To the reader: each result here is what a machine-learned model estimates the named functional would give, not a calculation or measurement. Some random noise has been added.

For tungsten(110) deposited over sulfur at 11.1 atoms per nm² on palladium silicide (0001) (remark: this method has passed no lab check, and failed one on pairs that react), the relaxed separation work at the estimated r2SCAN+rVV10 level of theory is 0.92 J/m².
The estimated r2SCAN+rVV10 result for the work of separation (relaxed separated slabs minus the joined interface, per unit area, with the impurity on its preferred side) of a film of silver(001) on iridium oxide (101) with 13.3 chromium atoms per square nanometre at the interface (remark: this method has passed no lab check, and failed one on pairs that react) is 2.5 J/m².
Next is a layer of titanium nitride (001) on a substrate of yttrium fluoride (010) with hydrogen at a dose of 1.4e15 cm^-2 sandwiched between them (remark: this method failed a lab check: a work of adhesion's change between two substrates), where estimated r2SCAN+rVV10 puts the work of separation at 0.58 J/m².
For titanium nitride (001) in contact with zinc blende-type silicon carbide (110) across an interface containing sulfur at 0.12 monolayer coverage (remark: this method failed its lab check), the relaxed work of separation (impurity left on the energetically preferred surface) expected from estimated r2SCAN+rVV10 is 0.84 J/m².
Here the relaxed work of separation (cost per unit area of detaching the film, with the impurity on the more favourable face) for the thallium(0001)/barium tungstate (001) interface after the addition of sulfur at an areal density of 4.8 nm^-2 (remark: not checked against measurements) is given by estimated r²SCAN as about 0.2 J/m².
Here the work of separation for nickel disilicide (111) covered first with 8.0 atoms of sulfur per square nanometre and then with silver(111) (remark: not checked against measurements) is given by estimated r²SCAN as about 0.6 J/m².
Density functional theory with estimated r2SCAN+rVV10 puts the work of separation (relaxed separated slabs minus the joined interface, per unit area, with the impurity on its preferred side) for platinum(111) bonded to tin dioxide (101) with 7.4 sulfur atoms per square nanometre in between (remark: this method failed a lab check: a work of adhesion's change between two substrates) at 0.6 J/m².
